Properties predicted by machine learning for materials that may not exist (not simulated directly).

Calculations on K2 Pd2 Se6 U1 (C2/m) with ML-r2SCAN+rVV10 yield a predicted band gap of 0.5 eV.
With ML-r2SCAN, we obtain for a dilute Al solute in W (Im-3m) a heat of solution from its element of 0.0 eV.
Calculations on a (311)-oriented Cr2 Fe2 O9 surface (C2/m) with ML-r2SCAN yield an ionization potential of 7.6 eV.
Calculations on a (01-12)-oriented As2 S8 Sn3 surface (R-3c) with ML-r2SCAN yield an ionization potential of 5.5 eV.